Hf5Zr15Ni2Pd3 (space group I4mm)
functional: ML-r²SCAN
interband contribution to ε2 at 5 eV: 8.9

NdNaO2 (space group R-3m)
functional: ML-r²SCAN
longitudinal sound velocity: 5.17 km/s

CuCoBaAs2 (space group I-4m2)
functional: ML-r²SCAN
interband contribution to ε2 at 0.75 eV: 19.9

CuPt4Au7 (space group P-3m1)
functional: ML-r²SCAN
electron spin polarisation at εF: -9 %